Calculated results with some random noise added

approximate HSE run on silicon, substitutional gold impurity next to a substitutional nitrogen impurity finished: E_b for neutral pair from neutral constituents (energy released on pairing) = 2.07 eV
approximate r²SCAN run on 3C-silicon carbide, vacancy-mediated bismuth diffusion on the silicon sublattice, q = -1, unpaired electrons: 2 (remark: The final single points moved r2SCAN's barrier by +0.19 eV, so it depends on the k-points, or on which electronic state a run finds; At the lowest form or the saddle a carrier is only weakly bound, and spreads over much of the supercell; In HSE06 the form with 0 unpaired electrons is 0.09 eV lower, and its own barrier is 4.93 eV) finished: barrier to long-range migration in three dimensions = 4.11 eV
approximate HSE run on gallium arsenide, beryllium on the gallium site next to carbon on the arsenic site finished: E_b for neutral pair from neutral constituents (energy released on pairing) = -0.51 eV
approximate HSE run on β-silicon nitride, hafnium on the silicon site next to phosphorus on the silicon site (remark: some electrons of Hf_Si(-2) may be the host's own) finished: E_b for Hf_Si^{-2} + P_Si^{-1} → (Hf_Si-P_Si)^{-3} (energy released on pairing) = 1.29 eV